| compound | symmetry | functional | energy separation of the spin-split conduction bands [meV] |
|---|---|---|---|
| Tl6Sr2Ba4S15 | No. 62 | ML-r2SCAN + SOC | 0.0 |
| Ge17H14O4 | P-1 | ML-r2SCAN + SOC | 0.0 |
| RbGd2Cu3S5 | Cmcm | ML-r2SCAN + SOC | 0.0 |
| Sr15Ge2Sb2P12 | No. 189 | ML-r2SCAN + SOC | 0.0 |
| C6H7BrClAs | No. 2 | ML-r2SCAN + SOC | 0.0 |
| B26H16Nb8P2 | No. 2 | ML-r2SCAN + SOC | 0.0 |
| RbRaYSi2O7 | P21/c | ML-r2SCAN + SOC | 0.0 |
| ThCe2Ba3N6 | No. 12 | ML-r2SCAN + SOC | 0.0 |